Estimated by a model fitted to DFT

{"formula": "MgO", "sg": "Fm-3m", "case": "S migration by the interstitial mechanism, rock-salt, charge -2", "xc": "estimated r2SCAN", "rate-limiting migration barrier [eV]": 1.66}
{"formula": "LiTaO3", "sg": "R3c", "case": "interstitial Au atoms with charge -1, rhombohedral", "xc": "ML-predicted HSE06", "migration barrier [eV]": 1.32}
{"formula": "rhombohedral LaAlO3", "case": "mobile interstitial Cr in the 0 charge state", "xc": "ML-r2SCAN", "long-range migration barrier [eV]": 1.27}
{"formula": "fluorite CaF2", "case": "Cr interstitial carrying total charge +1", "xc": "ML-predicted r2SCAN", "hopping barrier for long-range diffusion [eV]": 1.92}
{"formula": "BAs", "case": "interstitially diffusing N, q = -3, zinc-blende", "xc": "ML-predicted r2SCAN", "diffusion barrier [eV]": 1.88}
{"formula": "HfO2", "sg": "P21/c", "case": "migration of interstitial boron, monoclinic, charge -1", "xc": "ML-HSE06", "migration barrier [eV]": 1.85}
{"formula": "TiN", "case": "Ag_N + V_N complex, rock-salt", "xc": "ML-r2SCAN", "migration barrier [eV]": 3.57}
{"formula": "SiC", "case": "Ti on interstitial sites, q = +1, 4H", "xc": "ML-predicted r2SCAN", "energy barrier for diffusion (excluding formation) [eV]": 2.9}